Machine-learning estimates, not calculations

surrogate r2SCAN+rVV10 gives I4/mcm Hf2Ge(211) on P6/mmm YSi2(10-11) a work of separation per unit area of 2.64 J m⁻².
surrogate r2SCAN+rVV10 gives a tetragonal NbTe4(100)/tetragonal WSi2(001) junction a work of separation per unit area of 0.93 J m⁻².
surrogate r2SCAN+rVV10 gives a cubic Ta3Al2C(100)/rhombohedral AlF3(01-12) junction (remark: this method failed a lab check: work of separation) a work of separation per unit area of 1.09 J m⁻².
surrogate r2SCAN+rVV10 predicts that an orthorhombic TaNi3(001)/monoclinic Ga2Se3(010) junction (remark: this method failed a lab check: work of separation) has a work of separation per unit area of 1.86 J m⁻².
surrogate r2SCAN+rVV10 predicts that a hexagonal ThIr5(11-21)/rhombohedral InF3(0001) junction (remark: this method failed a lab check: work of separation) has a work of separation per unit area of 1.68 J m⁻².
surrogate r2SCAN+rVV10 predicts that a cubic CoAl(110)/cubic Si(110) junction (remark: this method failed a lab check: work of separation) has a work of separation per unit area of 3.31 J m⁻².
surrogate r2SCAN+rVV10 gives a cubic Nb(110)/rhombohedral AgScO2(0001) junction (remark: this method failed a lab check: work of separation) a work of separation per unit area of 2.29 J m⁻².
surrogate r2SCAN+rVV10 gives a tetragonal CoPt(001)/trigonal CaZn2As2(10-11) junction (remark: this method failed a lab check: work of separation) a work of separation per unit area of 2.28 J m⁻².
surrogate r2SCAN+rVV10 predicts that a tetragonal Ca4Sb2O(001)/cubic RuTe2(100) junction has a work of separation per unit area of 0.62 J m⁻².
surrogate r2SCAN+rVV10 gives an orthorhombic Cu2MgSiS4(010)/hexagonal ZnS(10-10) junction a work of separation per unit area of 0.56 J m⁻².
surrogate r2SCAN+rVV10 gives a cubic PdCu3(110)/orthorhombic Ca3SiO(100) junction (remark: this method failed a lab check: work of separation) a work of separation per unit area of 2.31 J m⁻².
surrogate r2SCAN+rVV10 gives a tetragonal Zr2Ni(110)/hexagonal Tc(10-10) junction a work of separation per unit area of 4.94 J m⁻².
surrogate r2SCAN+rVV10 predicts that a hexagonal AlN(0001)B/rhombohedral B6P(0001) junction has a work of separation per unit area of 5.17 J m⁻².
surrogate r2SCAN+rVV10 predicts that Pm-3m SrMg(110) on Im-3m Li(110) has a work of separation per unit area of 0.95 J m⁻².
surrogate r2SCAN+rVV10 predicts that a cubic LaSb(100)/tetragonal IrO2(110) junction has a work of separation per unit area of 2.68 J m⁻².
surrogate r2SCAN+rVV10 gives Im-3m Mo(110) on Pnma GeSe(100) (remark: this method failed a lab check: work of separation) a work of separation per unit area of 2.25 J m⁻².